Estimates, from a fitted model

Columns: ML-estimated Debye temperature [K]; ML-estimated modulus of rigidity [GPa]
Mo$_{5}$Si$_{2.88}$Ge$_{0.12}$ | 583 126
GeSb$_{6}$Se$_{5}$ | 201 20.8
Sr$_{2}$HInB$_{4}$O$_{10}$ | 425 37.6
Ce$_{9}$Si$_{7}$Ni$_{19}$ | 285 42.0
Pd$_{0.66}$Rh$_{0.34}$ | 349 75
LuAg$_{2}$ | 232 37.4
LaFePO0.97F0.03 (P4/nmm) | 361 51
As0.99P0.01Al2 | 361 34.8